# Values estimated by a neural network for known or invented materials (not first-principles results)

Fm-3m CaO(100) on Pnma CaTiO3(010) | ML-r2SCAN+rVV10 | closest atomic contact across the interface: 2.00 Å
Cr4Sr3V2 (space group #164) | ML-r2SCAN meta-GGA | Poisson ratio (ν): 0.252